Machine-learning estimates, not calculations

ML-predicted r2SCAN predicts that the -4 state of Fe_Sn with a neighbouring V_Sn in SnO2 (rutile) has a migration barrier of 2.44 eV.

ML-HSE06 gives the Ti-on-W substitution in the first coordination shell of substitutional Ta on the W site in tungstenite (WS2) [P63/mmc] a binding energy (positive if they attract) (between neutral defects) of -0.05 eV.

ML-predicted HSE06 gives S on the O site paired with a missing O atom in hafnon (HfSiO4) (remark: shallow levels aren't counted) a +4/+2 charge-state transition energy above the VBM of 0.82 eV.

ML-HSE06 predicts that a complex of substitutional lanthanum on the molybdenum sublattice and oxygen at a sulfur site in molybdenite (MoS2) [P63/mmc] has a binding energy (positive if they attract) (La_Mo(+1) + O_S(0) → La_Mo–O_S(+1)) of 0.94 eV.

estimated HSE06 gives a nearest-neighbor pair of a Li interstitial and Te on the O site in wurtzite BeO (remark: shallow levels aren't counted) a +2/+1 thermodynamic level (from VBM) of 1.38 eV.

ML-HSE06 predicts that the nearest-neighbour configuration of P at a site normally held by Ga and the Ge_Ga substitutional defect in β-Ga2O3 (remark: shallow levels aren't counted) has a (+3/+1) level measured from the valence band maximum of 3.29 eV.

ML-estimated r2SCAN predicts that Ta_int, q = -1 in SiGe [F-43m] (ordered zinc-blende) has an activation energy for migration of 2 eV.

estimated HSE06 predicts that a V_Al vacancy next to an extra, interstitial Co atom in wurtzite AlN [P63mc] (remark: shallow levels aren't counted) has a transition level above valence band (-1/-2) of 3.05 eV.

ML-r2SCAN gives the Y_Ca–V_Ca complex in the -1 charge state in fluorite CaF2 a migration enthalpy of 2.82 eV.

surrogate r2SCAN predicts that La_Zn with a neighbouring V_Zn with charge -1 in ZnO (wurtzite) has an activation energy for migration of 1.58 eV.

ML-predicted HSE06 gives substitutional N on the C site and one Nb atom in place of a host C atom side by side in 4H-SiC a fixed-charge binding energy (q = 0) of 0.82 eV.

estimated HSE06 predicts that a vacancy on the Hf sublattice and the O interstitial side by side in monoclinic HfO2 (remark: shallow levels aren't counted) has a ε(+1/0) above the valence band maximum of 1.06 eV.

ML-HSE06 predicts that Sc on Zn moving with a neighbouring V_Zn carrying total charge -1 in zinc-blende ZnSe has an activation energy for migration of 1.51 eV.

ML-HSE06 predicts that Ga at an interstitial site immediately neighbouring Na on the Ga sublattice in wurtzite GaN has a binding energy when E_F lies at the valence band's top of 3.14 eV.

ML-predicted HSE06 predicts that Na replacing a Si atom next to a H_i interstitial in Si-I has a binding energy (positive if they attract) (Fermi level at the valence band's top) of 0.98 eV.

ML-HSE06 predicts that substitutional N on the P site with the Sr-on-Ga substitution as its nearest neighbour in zinc-blende GaP [F-43m] (remark: shallow levels aren't counted) has a 0/-1 ionization level above the VBM of 0.27 eV.

ML-HSE06 predicts that Sr on Al's site next to interstitial F in α-Al2O3 (remark: shallow levels aren't counted) has a ε(+1/0) referenced to the valence band edge of 0.73 eV.

ML-HSE06 predicts that a single Ge vacancy paired with the Zr-on-Ge substitution at nearest-neighbour distance in tetragonal GeO2 has a binding energy (positive if they attract) (Zr_Ge(0) + v_Ge(-3) → Zr_Ge–v_Ge(-3)) of 0.8 eV.

ML-estimated HSE06 gives the Ge vacancy as a nearest neighbour of the Te_Ge substitutional defect in germanium a stabilization energy of the pair in Te_Ge(+2) + v_Ge(-3) → Te_Ge–v_Ge(-1) of 2.42 eV.

ML-HSE06 gives the Na_B-F_i complex in bulk hexagonal BN a stabilization energy of the pair in Na_B(0) + F_i(0) → Na_B–F_i(0) of 3.04 eV.

surrogate HSE06 predicts that a nitrogen atom at an interstitial site beside aluminum in place of one carbon atom in diamond has a binding energy (positive if they attract) (Fermi level at the conduction band's bottom) of -0.14 eV.

ML-predicted r2SCAN gives interstitially diffusing P carrying total charge +3 in HfZrO4 (ordered ferroelectric) a long-range migration barrier of 1.4 eV.

ML-estimated r2SCAN gives interstitially diffusing Ge with charge +4 in ZrO2 [P42/nmc] (tetragonal) a migration barrier of 2.4 eV.

surrogate HSE06 predicts that Mg substituting for Si and a single Cu interstitial on neighbouring sites in α-quartz SiO2 [P3221] has a fixed-charge binding energy for Mg_Si(0) + Cu_i(+1) → Mg_Si–Cu_i(+1) of 2.98 eV.